Surrogate-model predictions

formula  space group  method  effective mass of holes [m_0]
H8Fe2O7  P21/c  ML-r2SCAN+U  10.3
LuAlO2F2  C2/c  ML-r²SCAN  2.57
hafnium pyroarsenate  Pnnm  ML-r²SCAN  4.7
BaCsPS4  P21/c  ML-r2SCAN+rVV10  1.82
Cs2TlSc3F12  R-3m  ML-r²SCAN  9.9
TlBi5Te8  Cm  ML-r²SCAN  0.45
Rb3Ca2MgCl9  P-3m1  ML-r2SCAN+rVV10  2.63
Ba2YScO5  Cmc21  ML-r2SCAN+rVV10  4.4
lithium nickel borate  P-6  ML-r²SCAN  5.6
C10H14Zn2N4S8  P-1  ML-r2SCAN+rVV10  6.3
gallium orthophosphate  I-4  ML-r²SCAN  8.0
CoFe(SbO4)2  P21/m  ML-r2SCAN+U  2.86